Values estimated by a neural network for real and hypothetical materials

| compound | functional | unrelaxed work of separation [J/m²] |
|---|---|---|
| monolayer Bi2Te3/Ir (110) | ML-r2SCAN+rVV10 | 3.15 |
| monolayer ZrSe2/Co (0001) | ML-r2SCAN+rVV10 | 1.23 |
| monolayer SnS/Pb (100) | ML-r2SCAN+rVV10 | 0.44 |
| monolayer MoTe2/Nb (100) | ML-r2SCAN+rVV10 | 1.92 |
| monolayer GeSe on Pd(110) | ML-r2SCAN+rVV10 | 3.49 |
| monolayer SnO/CuZn (110) | ML-r2SCAN+rVV10 | 0.91 |
| monolayer MoSi2N4/Rh (111) | ML-r2SCAN+rVV10 | 0.55 |
| monolayer SnO/MoSi2 (110) | ML-r2SCAN+rVV10 | 1.30 |